Estimates from a network trained on simulations for known or invented materials.

With ML-r2SCAN, we obtain for orthorhombic SnHfTe4 in Cmc21 a pressure derivative of the band gap of -98 meV/GPa.
Calculations on tetragonal ordered Sr0.5Ba0.5S in P4/nmm with ML-r²SCAN+rVV10 yield a pressure derivative of the band gap of -39 meV/GPa.
With ML-r²SCAN+rVV10, we obtain for rhombohedral In2Cd3Se6 in R3 a pressure derivative of the band gap of 18 meV/GPa.
Calculations on tetragonal HfBaP2 in I-42d with ML-r2SCAN yield a pressure derivative of the band gap of -41 meV/GPa.
With ML-r2SCAN, we obtain for orthorhombic AcPrO3 in Pbcn (remark: 4f levels left out) a pressure derivative of the band gap of 29 meV/GPa.
Calculations on Sr2VO4Cl in Pbcm with ML-r2SCAN yield a pressure derivative of the band gap of -3 meV/GPa.
With ML-r2SCAN, we obtain for triclinic MoCa2N3 in P-1 a pressure derivative of the band gap of -14 meV/GPa.
With ML-r²SCAN+rVV10, we obtain for tetragonal Sn9Mn2Te10S2 in I4 a pressure derivative of the band gap of -94 meV/GPa.
With ML-r2SCAN, we obtain for monoclinic CaAg2Si2O6 in C2/m a pressure derivative of the band gap of 14 meV/GPa.
With ML-r²SCAN+rVV10, we obtain for trigonal ordered CaIn2As1.5P0.5 in P3m1 a pressure derivative of the band gap of 80 meV/GPa.
Calculations on Zr2Ir2BiSb in Pm with ML-r2SCAN yield a pressure derivative of the band gap of 40 meV/GPa.
With ML-r2SCAN, we obtain for rhombohedral MgPtGa2O6 in R-3 a pressure derivative of the band gap of 17 meV/GPa.
With ML-r2SCAN, we obtain for orthorhombic SnSO4 in Cmcm a pressure derivative of the band gap of -95 meV/GPa.
Calculations on rhombohedral ReCr2SrO6 in R-3 with ML-r²SCAN+U yield a pressure derivative of the band gap of -2 meV/GPa.
With ML-r²SCAN+rVV10, we obtain for C5H5ON3 in P-1 a pressure derivative of the band gap of -123 meV/GPa.
Calculations on monoclinic Hf2Ho2Si3O13 in C2 with ML-r2SCAN (remark: 4f levels left out) yield a pressure derivative of the band gap of 22 meV/GPa.